# Approximate values from a learned model (not calculations)

ML-r²SCAN run on SrPrZr2Si4 in Amm2 finished: imaginary dielectric function ε2 (interband only) at 2 eV = 16
ML-r²SCAN run on Co4Hf3Zr3 in Amm2, orthorhombic finished: imaginary dielectric function ε2 (interband only) at 2 eV = 26
ML-r²SCAN run on Bi4Co5PtRh6 in C2/c, monoclinic finished: imaginary dielectric function ε2 (interband only) at 2 eV = 27
ML-r²SCAN run on Au8Cu3 in C2/m, monoclinic finished: imaginary dielectric function ε2 (interband only) at 2 eV = 5.5
ML-r²SCAN run on Al9Pd3Sr2 in Cmcm, orthorhombic finished: imaginary dielectric function ε2 (interband only) at 2 eV = 31
ML-r²SCAN run on Ir2Cu4GeSi in P-3m1 finished: imaginary dielectric function ε2 (interband only) at 2 eV = 15
ML-r²SCAN run on Ag2Au13Ni6Sn in Fmm2, orthorhombic finished: imaginary dielectric function ε2 (interband only) at 2 eV = 16
ML-r²SCAN run on AgIrTiZn in F-43m, cubic finished: imaginary dielectric function ε2 (interband only) at 2 eV = 21
ML-r²SCAN run on CuMg4 in P4/nbm, tetragonal finished: imaginary dielectric function ε2 (interband only) at 2 eV = 13
ML-r²SCAN run on Fe7Mo in R-3m finished: imaginary dielectric function ε2 (interband only) at 2 eV = 25
ML-r²SCAN run on Ga4Ru3Te in Pmmm, orthorhombic finished: imaginary dielectric function ε2 (interband only) at 2 eV = 16
ML-r²SCAN run on AgBa3Sr in P21/m, monoclinic finished: imaginary dielectric function ε2 (interband only) at 2 eV = 7
ML-r2SCAN+rVV10 run on Co2STe3 in C2/m, monoclinic finished: imaginary dielectric function ε2 (interband only) at 2 eV = 18
ML-r²SCAN run on Ca6InLi6Pd6 in Im-3, cubic finished: imaginary dielectric function ε2 (interband only) at 2 eV = 8
ML-r2SCAN+rVV10 run on NiPdTe3 in R-3m finished: imaginary dielectric function ε2 (interband only) at 2 eV = 18
ML-r²SCAN run on Y3Ga5CuRh4 in C2/m finished: imaginary dielectric function ε2 (interband only) at 2 eV = 15
ML-r²SCAN run on CaIr2SiTa in I-4m2, tetragonal finished: imaginary dielectric function ε2 (interband only) at 2 eV = 12
ML-r²SCAN run on Sc4Ta3V6Si2B in P3m1 finished: imaginary dielectric function ε2 (interband only) at 2 eV = 23
ML-r²SCAN run on Au2CuZn8 in Immm, orthorhombic finished: imaginary dielectric function ε2 (interband only) at 2 eV = 18
ML-r²SCAN run on Mo6NaSe8 in P1, triclinic finished: imaginary dielectric function ε2 (interband only) at 2 eV = 7
ML-r²SCAN run on Mg2NPd8 in P4/nmm, tetragonal finished: imaginary dielectric function ε2 (interband only) at 2 eV = 18
ML-r²SCAN run on Ti10CrIr in P-3m1 finished: imaginary dielectric function ε2 (interband only) at 2 eV = 23
ML-r²SCAN run on AlCuPd in Pnma, orthorhombic finished: imaginary dielectric function ε2 (interband only) at 2 eV = 8
ML-r²SCAN run on Ba2IrSGa6 in R-3m finished: imaginary dielectric function ε2 (interband only) at 2 eV = 18
ML-r²SCAN run on Sc5Mn12Ga40Co8 in P-3m1 finished: imaginary dielectric function ε2 (interband only) at 2 eV = 26
ML-r²SCAN run on Ca2In3Pt4Sn in P2/m, monoclinic finished: imaginary dielectric function ε2 (interband only) at 2 eV = 13
ML-r²SCAN run on CoHf2In2Nb8Pd5 in P21, monoclinic finished: imaginary dielectric function ε2 (interband only) at 2 eV = 25
ML-r²SCAN run on SrZn17Cu18Ag7 in R3 finished: imaginary dielectric function ε2 (interband only) at 2 eV = 10
ML-r²SCAN run on Ca4GeMg21Pt in Pmma, orthorhombic finished: imaginary dielectric function ε2 (interband only) at 2 eV = 15
ML-r2SCAN+rVV10 run on SrYBi in I4/mmm finished: imaginary dielectric function ε2 (interband only) at 2 eV = 5.5
ML-r²SCAN run on Ag3Bi4PtRhRu3 in P2/m, monoclinic finished: imaginary dielectric function ε2 (interband only) at 2 eV = 22
ML-r²SCAN run on Y3Au7Al4 in C2/m finished: imaginary dielectric function ε2 (interband only) at 2 eV = 17